Surrogate-model predictions

ML-predicted r2SCAN predicts that v_Si-mediated H_Si diffusion in 3C-SiC [F-43m, #216] (singly positive) has a migration barrier of 3.05 eV.